Machine-learning estimates, not calculations

1. θ-Al2O3 (C2/m), complex of aluminum-site lithium and a sodium interstitial defect: ML-estimated HSE06 Eb (EF at the VBM, isolated defects minus complex) 0.07 eV
2. monoclinic HfO2, complex of hafnium-site indium and an iron interstitial defect: ML-HSE06 Eb (EF at midgap, isolated defects minus complex) 0.49 eV
3. GaP, complex of phosphorus-site bromine and a fluorine interstitial defect: ML-predicted HSE06 Eb ((Br_P–F_i)^• formed from Br_P^•• + F_i′, isolated defects minus complex) 1.16 eV
4. wurtzite BeO, complex of beryllium-site indium and a lithium interstitial defect: ML-estimated HSE06 Eb (EF at the VBM, isolated defects minus complex) -0.73 eV
5. 2H-WSe2, complex of selenium-site fluorine and a copper interstitial defect: ML-predicted HSE06 Eb (EF at the VBM, isolated defects minus complex) -0.27 eV
6. rutile GeO2 (P42/mnm), complex of oxygen-site chlorine and germanium-site sodium: surrogate HSE06 Eb ((Cl_O–Na_Ge)′ formed from Cl_O^• + Na_Ge′′, isolated defects minus complex) 1.67 eV
7. ZnO, complex of zinc-site sodium and an iron interstitial defect: ML-predicted HSE06 Eb (neutral pair from neutral constituents, isolated defects minus complex) 3.32 eV
8. zinc-blende SiGe (F-43m), P on Si's site next to interstitial Na, an ordered alloy: ML-predicted HSE06 Eb ((P_Si–Na_i)^× formed from P_Si^• + Na_i^• + 2 e⁻, isolated defects minus complex) 0.18 eV
9. tetragonal SrTiO3 (I4/mcm), complex of oxygen-site chlorine and a beryllium interstitial defect: ML-predicted HSE06 Eb ((Cl_O–Be_i)^••• formed from Cl_O^• + Be_i^••, isolated defects minus complex) -0.17 eV
10. GaN, complex of gallium-site calcium and a nitrogen-on-gallium antisite defect: ML-HSE06 Eb ((Ca_Ga–N_Ga)′′ formed from Ca_Ga′ + N_Ga′, isolated defects minus complex) 0.47 eV
11. β-Si3N4 (P63/m), complex of silicon-site boron and silicon-site carbon: ML-HSE06 Eb ((B_Si–C_Si)^× formed from B_Si^× + C_Si^×, isolated defects minus complex) 0.92 eV
12. 4H-SiC (P63mc), complex of a carbon-on-silicon antisite defect and carbon-site gallium: surrogate HSE06 Eb ((C_Si–Ga_C)′ formed from C_Si^× + Ga_C′, isolated defects minus complex) 1.45 eV
13. 2H-MoS2 (P63/mmc), Ag on Mo's site next to Hf on Mo's site: ML-HSE06 Eb ((Ag_Mo–Hf_Mo)^× formed from Ag_Mo^× + Hf_Mo^×, isolated defects minus complex) 0.53 eV
14. GaSb, complex of antimony-site carbon and a nitrogen interstitial defect: ML-predicted HSE06 Eb ((C_Sb–N_i)^× formed from C_Sb′ + N_i^•, isolated defects minus complex) 1.07 eV
15. Si, complex of a cobalt interstitial defect and a nickel interstitial defect: surrogate HSE06 Eb ((Co_i–Ni_i)^× formed from Co_i^× + Ni_i^×, isolated defects minus complex) 0.18 eV
16. C (Fd-3m), Bi on C's site next to interstitial H: estimated HSE06 Eb (neutral pair from neutral constituents, isolated defects minus complex) 2.04 eV
17. cubic In2O3, complex of indium-site beryllium and indium-site copper: ML-predicted HSE06 Eb ((Be_In–Cu_In)^• formed from Be_In^• + Cu_In^×, isolated defects minus complex) 0.93 eV
18. alpha-quartz SiO2 (P3221), Cd on Si's site next to a vacancy of Si: surrogate HSE06 Eb ((Cd_Si–V_Si)^•• formed from Cd_Si^• + V_Si^× + h⁺, isolated defects minus complex) 3.71 eV
19. AlN, complex of aluminum-site niobium and nitrogen-site sulfur: estimated HSE06 Eb (EF at the CBM, isolated defects minus complex) 1.67 eV
20. ordered Hf0.5Zr0.5O2 (Pc), complex of hafnium-site potassium and a carbon interstitial defect, an ordered alloy: surrogate HSE06 Eb ((K_Hf–C_i)′′′′′ formed from K_Hf′′′ + C_i′′, isolated defects minus complex) -0.34 eV
21. hafnon (HfSiO4), complex of hafnium-site phosphorus and an iron interstitial defect: estimated HSE06 Eb ((P_Hf–Fe_i)^× formed from P_Hf′ + Fe_i^•, isolated defects minus complex) 2.55 eV
22. monoclinic ZrO2 (P21/c), F on O's site next to Sn on Zr's site: estimated HSE06 Eb ((F_O–Sn_Zr)′ formed from F_O^• + Sn_Zr′′, isolated defects minus complex) 0.71 eV
23. 2H-WS2 (P63/mmc), complex of tungsten-site gallium and tungsten-site niobium: estimated HSE06 Eb ((Ga_W–Nb_W)′′′ formed from Ga_W′′ + Nb_W′, isolated defects minus complex) -1.02 eV
24. zinc-blende InP (F-43m), Ba on In's site next to Cd on In's site: ML-estimated HSE06 Eb (neutral pair from neutral constituents, isolated defects minus complex) 0.7 eV